Estimates, from a fitted model

# ML-estimated linear thermal expansion coefficient [×10⁻⁶ K⁻¹]; ML-estimated heat of formation [eV/atom]; ML-estimated thermal conductivity κ [W m⁻¹ K⁻¹]; ML-estimated volume modulus [gigapascals]
CsH3OF2: 32.8 -1.81 0.68 14.5
dinickel germanide (Ni2Ge): 14.7 -0.31 22.0 178
Mn9Se4Cl6O14: 14.0 -1.55 1.61 53
cubic Re3Sb3O11 (Pn-3): 8.0 -1.57 4.22 91
monoclinic RbH5I2O6F4 (P2_1/c): 34.6 -1.07 0.68 17.6
Ir3WSe8: 9.2 -0.46 4.40 113
monoclinic NaH3SeO5 (Cc): 28.0 -1.16 1.25 24.7
CuMo2O5: 8.7 -1.73 4.41 172
monoclinic YNb3O9 (P2_1/m): 7.7 -3.12 1.89 138
TiBe6Ge3C: 9.6 -0.24 14.1 123
cubic Zn2Re2O7 (Fd-3m): 5.8 -1.66 4.54 208
Ti0.96Mn1.92Mo0.1188Cr0.0012: 12.6 -0.27 9.6 144
Zr0.8019Hf0.0081Se2: 12.5 -1.42 3.23 39.0
SrNd2Y2NiO8: 11.3 -3.32 1.61 140
RbKSe: 31.2 -1.32 1.52 17.2
Zn2PbO4: 8.5 -1.43 4.27 155
NiGeO3: 9.0 -1.72 9.7 203
YSb2: 13.9 -0.86 11.0 60
Sr0.999Ca0.001CO3: 22.8 -2.56 1.27 62
RbSnNO: 12.2 -0.96 4.28 66
LaZr2S: 9.4 -1.14 12.6 88
Nb2CuNiO7: 7.7 -2.23 2.20 140
Er3Si2 (P4/mbm): 11.1 -0.83 4.93 81
Ca6TbVAl6O19: 5.6 -3.39 2.68 101